Calculated results with some random noise added

{"formula": "GaN", "sg": "P63mc", "case": "vacancy-mediated Be diffusion, wurtzite, on Ga's site, paired with a vacancy of Ga, charge -4", "xc": "approximate r2SCAN", "remark": "The guest and the vacancy have formal charges of one sign, so they may repel, and be kept together only by the definition", "diffusion barrier (within the (0 0 1) plane) [eV]": 1.77}
{"formula": "α-Al2O3", "case": "P interstitial in the -1 charge state", "xc": "approximate r2SCAN", "migration enthalpy (in all three dimensions) [eV]": 1.59}
{"formula": "Ga2O3", "case": "Be_i in the +2 charge state, β-phase", "xc": "approximate r2SCAN", "activation energy for migration (along [0 1 0]) [eV]": 0.88}
{"formula": "germanium", "case": "-2 state of Bi on the Ge site paired with a Ge vacancy, unpaired electrons: 1", "xc": "approximate HSE06", "remark": "At the lowest form or the saddle a carrier is only weakly bound, and spreads over much of the supercell; The program warned of excitonic_instability at the lowest form or on the highest hop, so an electronic state may not be the lowest", "long-range migration barrier (in all three dimensions) [eV]": 1.65}
{"formula": "SiC", "sg": "P63mc", "case": "As migration by the vacancy mechanism, 4H, on Si's site, paired with a vacancy of Si, charge -2, unpaired electrons: 1", "xc": "approximate r2SCAN", "rate-limiting migration barrier (within the (0 0 1) plane) [eV]": 3.47}
{"formula": "HfZrO4", "sg": "Pc", "case": "interstitial Be diffusion, ordered ferroelectric, charge +2", "xc": "approximate r2SCAN", "migration barrier (along [1 0 0]) [eV]": 0.98}
{"formula": "LiTaO3", "case": "+1 state of the interstitial Co atom, rhombohedral, unpaired electrons: 2", "xc": "approximate HSE06", "migration barrier (within the (0 0 1) plane) [eV]": 0.73}
{"formula": "WSe2", "sg": "P63/mmc", "case": "magnesium migration by the interstitial mechanism, bulk 2H, charge +2", "xc": "approximate r2SCAN", "migration barrier (within the (0 0 1) plane) [eV]": 0.97}
{"formula": "wurtzite BeO", "case": "Mg interstitial with charge +2", "xc": "approximate r2SCAN", "remark": "In r2SCAN a form with the displaced host atom further from the guest, or the host further rearranged, lies up to 0.2 eV below the lowest compact form", "activation energy for migration (within the (0 0 1) plane) [eV]": 1.58}
{"formula": "hexagonal La2O3", "case": "-1 state of the interstitial Br atom", "xc": "approximate r2SCAN", "migration energy (within the (0 0 1) plane) [eV]": 0.89}
{"formula": "LaAlO3", "sg": "R-3c", "case": "vacancy-mediated F_O (V_O partner) with charge +3, rhombohedral", "xc": "approximate r2SCAN", "remark": "The guest and the vacancy have formal charges of one sign, so they may repel, and be kept together only by the definition", "migration barrier (in all three dimensions) [eV]": 0.68}
{"formula": "monoclinic HfO2", "case": "Sn_i^0", "xc": "approximate r2SCAN", "migration barrier (along [1 0 1]) [eV]": 2.12}
{"formula": "fcc Ag", "case": "interstitial He", "xc": "approximate r2SCAN", "long-range migration barrier (in all three dimensions) [eV]": 0.08}
{"formula": "zinc-blende CdTe", "case": "Cr(i) [+1], unpaired electrons: 5", "xc": "approximate r2SCAN", "remark": "The lowest form's or the saddle's largest moves, in the smaller cell and then in HSE06, add up to over 0.8 Å, so HSE06's value is less sure", "migration barrier (in all three dimensions) [eV]": 0.23}
{"formula": "Al", "sg": "Fm-3m", "case": "Al-site Ge with an adjacent Al vacancy, fcc", "xc": "approximate r2SCAN", "rate-limiting migration barrier (in all three dimensions) [eV]": 0.97}
{"formula": "Y2O3", "case": "Y-site B with an adjacent Y vacancy in charge state -3, bixbyite", "xc": "approximate r2SCAN", "migration enthalpy (in all three dimensions) [eV]": 2.67}
{"formula": "SrTiO3", "case": "F_O bound to a nearest-neighbour O vacancy in the +3 charge state, tetragonal", "xc": "approximate HSE06", "remark": "The guest and the vacancy have formal charges of one sign, so they may repel, and be kept together only by the definition", "migration barrier (in all three dimensions) [eV]": 0.32}
{"formula": "rock-salt MgO", "case": "Au_int with charge +1", "xc": "approximate HSE06", "migration enthalpy (in all three dimensions) [eV]": 0.1}
{"formula": "rutile TiO2", "case": "Na in interstitial configuration, q = +1", "xc": "approximate r2SCAN", "migration barrier (along [0 0 1]) [eV]": 0.88}
{"formula": "ZnSe", "sg": "F-43m", "case": "mobile interstitial Br, q = +1, zinc-blende", "xc": "approximate r2SCAN", "rate-limiting migration barrier (in all three dimensions) [eV]": 0.85}
{"formula": "Rh", "case": "substitutional Ge on the Rh sublattice diffusing with a Rh vacancy, fcc", "xc": "approximate r2SCAN", "long-range migration barrier (in all three dimensions) [eV]": 1.52}
{"formula": "ZnTe", "case": "interstitial Au atoms in charge state +1, zinc-blende", "xc": "approximate r2SCAN", "remark": "The lowest form's or the saddle's largest moves, in the smaller cell and then in HSE06, add up to over 0.8 Å, so HSE06's value is less sure", "migration barrier (in all three dimensions) [eV]": 0.07}
{"formula": "ZrN", "sg": "Fm-3m", "case": "Pd on the Zr site paired with a Zr vacancy, rock-salt", "xc": "approximate r2SCAN", "kinetic barrier to long-range diffusion (in all three dimensions) [eV]": 2.65}
{"formula": "BN", "sg": "F-43m", "case": "As substituting N and migrating via a N vacancy with charge +1, zinc-blende", "xc": "approximate r2SCAN", "energy barrier for diffusion (excluding formation) (in all three dimensions) [eV]": 7.23}